Output of a DFT surrogate for possibly hypothetical materials (not calculations).

Compound  Space group  Case  Method  Result
BiC4Sn3Ti4Zr4  No. 2  -  ML-r²SCAN  modulus of rigidity 76 GPa
Rb5Re3Ag10Te2I16Br24  P4/mmm  (001) surface  ML-r2SCAN+rVV10  γ_surf 0.18 J/m2